Machine-learning estimates, not calculations

formula, space group, case, theory, remark, result
sapphire (Al₂O₃), -, In–In defect pair (In_Al–In_Al), surrogate DFT-HSE06, shallow levels aren't counted, (+/0) donor level above the valence band 0.31 eV
3C-SiC, No. 216, Ga–Ga defect pair (Ga_C–Ga_C), surrogate DFT-HSE06, shallow levels aren't counted, acceptor ionization energy (0/-) 1.54 eV
HfO2, Pca21, Y on Hf's site next to interstitial Li, ML-predicted DFT-HSE06, shallow levels aren't counted, (+/0) donor level above the valence band 0.46 eV